ML estimates for real and hypothetical materials (not calculations):

monoclinic Sr<sub>2</sub>B<sub>2</sub>O<sub>5</sub> (001)/cubic AlP (110) interface / ML-r²SCAN+rVV10 (remark: this method failed a lab check) / work of separation: 1.39 J/m²
hexagonal Ta<sub>3</sub>AlC<sub>2</sub> (0001)/cubic SrS (100) interface / ML-r²SCAN+rVV10 (remark: this method failed a lab check) / work of separation: 1.19 J/m²
P4/nmm ThOTe(001) on F-43m ScNiSb(110) / ML-r²SCAN+rVV10 (remark: this method failed a lab check) / work of separation: 0.81 J/m²
hexagonal Be (0001)/tetragonal SnO<sub>2</sub> (100) interface / ML-r²SCAN+rVV10 (remark: this method failed a lab check) / work of separation: 3.05 J/m²
orthorhombic IrGe (001)/orthorhombic SrGd<sub>2</sub>O<sub>4</sub> (100) interface / ML-r²SCAN+rVV10 (remark: this method failed a lab check) / work of separation: 1.21 J/m²
CsCl-type PrMg (100)/monoclinic Ba<sub>3</sub>As<sub>14</sub> (010) interface / ML-r²SCAN+rVV10 (remark: this method failed a lab check) / work of separation: 2.89 J/m²
cubic Ti<sub>2</sub>C (100)/cubic ZnSe (110) interface / ML-r²SCAN+rVV10 (remark: this method failed a lab check) / work of separation: 1.53 J/m²
fcc Cu (111)/cubic Ge (110) interface, fit 2 / ML-r²SCAN+rVV10 (remark: this method failed a lab check) / work of separation: 2.29 J/m²
rutile-type IrO<sub>2</sub> (110)/tetragonal CdSiAs<sub>2</sub> (110) interface / ML-r²SCAN+rVV10 (remark: this method failed a lab check) / work of separation: 2.17 J/m²
CsCl-type PrMg (110)/cubic ZnSe (110) interface / ML-r²SCAN+rVV10 (remark: this method failed a lab check) / work of separation: 1.80 J/m²
orthorhombic BiTi<sub>8</sub>O<sub>7</sub> (010)/cubic ScS (100) interface / ML-r²SCAN+rVV10 (remark: this method failed a lab check) / work of separation: 1.24 J/m²
rhombohedral Bi (01-12)/hexagonal CrSb (10-10) interface / ML-r²SCAN+rVV10 (remark: this method failed a lab check) / work of separation: 0.94 J/m²
tetragonal MnGa (001)/cubic ThN (111) interface / ML-r²SCAN+rVV10 (remark: this method failed a lab check) / work of separation: 3.40 J/m²
tetragonal MoB (001)/cubic Ag<sub>2</sub>O (100) interface / ML-r²SCAN+rVV10 (remark: this method failed a lab check) / work of separation: 2.76 J/m²
fcc Cu (111)/orthorhombic TiGe<sub>2</sub> (001) interface, fit 3 / ML-r²SCAN+rVV10 (remark: this method failed a lab check) / work of separation: 3.02 J/m²
Fm-3m YP(100) on Fm-3m La(100) / ML-r²SCAN+rVV10 (remark: this method failed a lab check) / work of separation: 1.50 J/m²
bct In (101)/cubic YPd<sub>3</sub> (111) interface / ML-r²SCAN+rVV10 (remark: this method failed a lab check) / work of separation: 2.38 J/m²
hexagonal LaSeF (10-10)/cubic KZnF<sub>3</sub> (100) interface, fit 4 / ML-r²SCAN+rVV10 (remark: this method failed a lab check) / work of separation: 0.82 J/m²
face-centered cubic Pt (111)/chalcopyrite CuBS<sub>2</sub> (101) interface / ML-r²SCAN+rVV10 (remark: this method failed a lab check) / work of separation: 1.97 J/m²
rhombohedral Ti<sub>5</sub>Al<sub>2</sub>C<sub>3</sub> (0001)/InSe (0001) (P-6m2) interface / ML-r²SCAN+rVV10 (remark: this method failed a lab check) / work of separation: 2.45 J/m²
cubic Si (111)/cubic ScPdSb (110) interface, fit 2 / ML-r²SCAN+rVV10 (remark: this method failed a lab check) / work of separation: 2.09 J/m²
Pm-3m BaMoO3(100) on P-4m2 Si3Ge(110) [diamond structure (100)], fit 2 / ML-r²SCAN+rVV10 (remark: this method failed a lab check) / work of separation: 1.93 J/m²
Pnnm CuSe2(010) on P63/m AcBr3(11-20) / ML-r²SCAN+rVV10 (remark: this method failed a lab check) / work of separation: 0.21 J/m²
I4/mmm HfH2(101) on Pm-3m CsHgF3(100) / ML-r²SCAN+rVV10 (remark: this method failed a lab check) / work of separation: 3.41 J/m²
Fm-3m Ir(100) on P-3m1 Tm2O2S(0001) / ML-r²SCAN+rVV10 (remark: this method failed a lab check) / work of separation: 1.66 J/m²
I4/mmm TiH2(101) on P4/nmm ThOTe(001) / ML-r²SCAN+rVV10 (remark: this method failed a lab check) / work of separation: 0.49 J/m²
α-Ti<sub>3</sub>SiC<sub>2</sub> (10-12)/body-centered cubic Ta (100) interface / ML-r²SCAN+rVV10 (remark: this method failed a lab check) / work of separation: 4.25 J/m²
P4/nmm NdSF(001) on P4mm BaTiO3(100) / ML-r²SCAN+rVV10 (remark: this method failed a lab check) / work of separation: 0.90 J/m²
Pbca PdS2(001) on Fm-3m NaBr(100), fit 3 / ML-r²SCAN+rVV10 (remark: this method failed a lab check) / work of separation: 0.28 J/m²
Fm-3m CaS(100) on C2/m As2Te3(001) / ML-r²SCAN+rVV10 (remark: this method failed a lab check) / work of separation: 0.35 J/m²
low-pressure Mg<sub>3</sub>BN<sub>3</sub> (10-12)/tetragonal TaO<sub>2</sub> (100) interface / ML-r²SCAN+rVV10 (remark: this method failed a lab check) / work of separation: 2.19 J/m²
hexagonal Nb<sub>2</sub>AlC (0001)/monoclinic NbAs<sub>2</sub> (20-1) interface / ML-r²SCAN+rVV10 (remark: this method failed a lab check) / work of separation: 3.94 J/m²